Machine-learning estimates, not calculations

Crystal; Theory; Remark; Work of separation [J/m²]
Cu(100) (Fm-3m)/ZrAl3(001) (I4/mmm) interface; surrogate r²SCAN+rVV10; -; 3.3
Ni(100) (Fm-3m)/CuAl(10-1) (C2/m) interface; surrogate r²SCAN+rVV10; -; 4.1
Au(110) (Fm-3m)/Fe(100) (Im-3m) interface; surrogate r²SCAN+rVV10; -; 3.5
I41md NbAs(001) on Pnma IrGe(001); surrogate r²SCAN+rVV10; -; 4.1
Sr(10-10) (P63/mmc)/CuGaO2(01-12) (R-3m) interface; surrogate r²SCAN+rVV10; this method failed a lab check: work of separation; 1.7
I41/amd MoB(001) on I-4 Ni3P(100); surrogate r²SCAN+rVV10; -; 3.7
R-3m CuInO2(01-12) on Fm-3m K2PdCl6(111); surrogate r²SCAN+rVV10; -; 0.8
ScPt(110) (Pm-3m)/Mo2B(001) (I4/mcm) interface; surrogate r²SCAN+rVV10; -; 3.7
Pt(001) on Ti-ended Ti2SC(0001) (211 MAX structure); surrogate r²SCAN+rVV10; this method has passed no lab check, and failed one on pairs that react; 6.5
R-3m RbHoSe2(10-11) on Pmc21 ScAlN2(110) [wurtzite (10-10)]; surrogate r²SCAN+rVV10; -; 0.7
ZrRu(110) (Pm-3m)/YSi2(103) (I41/amd) interface; surrogate r²SCAN+rVV10; -; 3.1
Ni2Si(001) (Pnma)/AgCuS(010) (Cmcm) interface; surrogate r²SCAN+rVV10; this method failed a lab check: work of separation; 2
TiC(100) (Fm-3m)/SiC(110) (F-43m) interface; surrogate r²SCAN+rVV10; this method failed a lab check: work of separation; 2.8
W2C(101) (Pbcn)/Zn(0001) (P63/mmc) interface; surrogate r²SCAN+rVV10; -; 3.1
P4/nmm Ta2Se(001) on F-43m BAs(100); surrogate r²SCAN+rVV10; this method failed a lab check: work of separation; 0.3
Pm-3m NbIr3(110) on Immm CsS(011); surrogate r²SCAN+rVV10; this method failed a lab check: work of separation; 1.6
Pt3Si(110) (C2/m)/FeRh(100) (Pm-3m) interface; surrogate r²SCAN+rVV10; -; 4.3
Ta(110) bonded to fluorite-type NiSi2(111); surrogate r²SCAN+rVV10; this method has passed no lab check, and failed one on pairs that react; 3.8
V(110) bonded to ruthenium diboride-type OsB2(210); surrogate r²SCAN+rVV10; this method has passed no lab check, and failed one on pairs that react; 5.2
RbNdS2(10-11) (R-3m)/Bi2O2Se(103) (I4/mmm) interface; surrogate r²SCAN+rVV10; -; 0.7
Ir(001) bonded to thortveitite-type Y2Si2O7(111); surrogate r²SCAN+rVV10; this method failed a lab check: a work of adhesion's change between two substrates; 1.3
Imm2 Cu2GeTe3(121) on P-31m BaSb2O6(11-20); surrogate r²SCAN+rVV10; this method failed a lab check: work of separation; 1.1
Ta(100) (Im-3m)/As2Te3(100) (C2/m) interface; surrogate r²SCAN+rVV10; this method failed a lab check: work of separation; 3.6
FePd(101) (P4/mmm)/HfIr3(100) (Pm-3m) interface; surrogate r²SCAN+rVV10; -; 4.3